# Machine-learning estimates for materials that may not exist (not first-principles results)

When Sr(AsF3)(AsF6)2 (R-3) is calculated with ML-r2SCAN, the electron density-of-states effective mass is 3 m_e.
We ran ML-r2SCAN on C4 Na6 Os1 (P42/nmc) and found that its electron density-of-states effective mass is 2.1 m_e.
We ran ML-r2SCAN+rVV10 on C1 Cs1 I6 La3 (C2/m) and found that its electron density-of-states effective mass is 2.0 m_e.
We ran ML-r2SCAN on Be3 F8 Ra1 (Pm-3m) and found that its electron density-of-states effective mass is 0.6 m_e.
We ran ML-r2SCAN+rVV10 on Ca2NCl (P-1) and found that its electron density-of-states effective mass is 0.7 m_e.
When Y2ZnRh3Au3F18 (P21/c) is calculated with ML-r2SCAN, the electron density-of-states effective mass is 7 m_e.
When Ba2YTaSe6 (I-4m2) is calculated with ML-r2SCAN+rVV10, the electron density-of-states effective mass is 0.6 m_e.
We ran ML-r2SCAN on AlH3 (C2/c) and found that its electron density-of-states effective mass is 0.7 m_e.
We ran ML-r2SCAN+rVV10 on Cl1 H1 I1 Tl1 (Pm) and found that its electron density-of-states effective mass is 0.8 m_e.
We ran ML-r2SCAN+U on Co2 Nb1 O6 Sb1 (R3) and found that its electron density-of-states effective mass is 7 m_e.
When La1 Mn1 O6 Sr1 Ta1 (P21) is calculated with ML-r2SCAN+U, the electron density-of-states effective mass is 6 m_e.
When As1 Cu1 Se3 Tl1 (P21/c) is calculated with ML-r2SCAN, the electron density-of-states effective mass is 1.1 m_e.
We ran ML-r2SCAN on Ag3Ca2NpS6 (C2/m) and found that its electron density-of-states effective mass is 6 m_e.
When C1 Cl2 Nd2 (P-3m1) is calculated with ML-r2SCAN+rVV10, the electron density-of-states effective mass is 1.4 m_e.
When KCuPO4 (potassium copper phosphate) (Cmce) is calculated with ML-r2SCAN, the electron density-of-states effective mass is 16 m_e.
When F11 Fe1 Rb2 Rh2 (R-3) is calculated with ML-r2SCAN, the electron density-of-states effective mass is 19 m_e.
When Ba1 Bi2 Se4 (Cc) is calculated with ML-r2SCAN+rVV10, the electron density-of-states effective mass is 0.5 m_e.
When Ca3 Hf1 O7 Zr1 (P21) is calculated with ML-r2SCAN, the electron density-of-states effective mass is 1.7 m_e.
When Au2 F8 Ni1 (C2/m) is calculated with ML-r2SCAN+U, the electron density-of-states effective mass is 3 m_e.
When As1 Cl12 N14 O2 P7 (C2/c) is calculated with ML-r2SCAN+rVV10, the electron density-of-states effective mass is 7 m_e.
When C8H8ClN3O5Mo (P-1) is calculated with ML-r2SCAN+rVV10, the electron density-of-states effective mass is 8 m_e.
We ran ML-r2SCAN on Bi3O3(SbO4) (R3m) and found that its electron density-of-states effective mass is 1.2 m_e.
When H13 N3 S8 Sn11 (P-1) is calculated with ML-r2SCAN+rVV10, the electron density-of-states effective mass is 1.6 m_e.
When N4 Na2 Np1 Zr1 (P2/m) is calculated with ML-r2SCAN, the electron density-of-states effective mass is 4 m_e.